Approximate values from a learned model for materials that may not exist.

Crystal	Space group	System	Theory	Remark	Result
Tl2RbTiBr6	P-1	-	ML-r2SCAN+U+rVV10	-	mh 6.0 m_e
BaZr6Zn6NiAg	No. 38	-	ML-r²SCAN	-	predicted band gap Eg 0.00 eV
interface of KTaO3 with SrSn0.25Zr0.75O3 on LaInO3(001)	-	-	an ML model of a dielectric-dependent hybrid with spin–orbit coupling	this method failed a lab check	conduction band lineup (SrZr0.75Sn0.25O3 measured from KTaO3) 2.24 eV
P21/m HfSe3(001) on P42/nmc ZrO2(100), fit 3	-	-	ML-r2SCAN+rVV10 with HSE06 band edges	-	valence band lineup (HfSe3 measured from ZrO2) 0.84 eV
hexagonal Zr5Ge3(0001)/monoclinic As2Te3(100)	-	-	ML-r2SCAN+rVV10	this method failed a lab check	work of separation (WoS) 2.91 J m⁻²
NiRhPd	No. 8	(10-1) surface	ML-r²SCAN	-	work function 4.81 eV
Hf5Si3/Si(001), with Ga segregated at the interface	-	-	ML-r2SCAN with HSE06 band edges	this method failed a lab check	n-type barrier height 0.34 eV
ZrAl3 on AlGaN2(0001)	-	-	ML-r²SCAN	-	interface energy E_int 0.83 J m⁻²
TiPt6Mn	No. 123	-	ML-r²SCAN	-	predicted band gap Eg 0.00 eV
K3B3Se10	P-1	-	ML-r²SCAN	-	E_form -0.63 eV per atom
interface of Mg0.8125Hg0.1875S with Ga0.125Al0.875As on GaAs(110)	-	-	ML-HSE06 with spin–orbit coupling	this method failed a lab check	valence band lineup (Hg0.1875Mg0.8125S measured from Al0.875Ga0.125As) -1.64 eV
V3Sn/4H-SiC(0001)	-	-	ML-r2SCAN with HSE06 band edges	this method failed a lab check	n-type barrier height 0.88 eV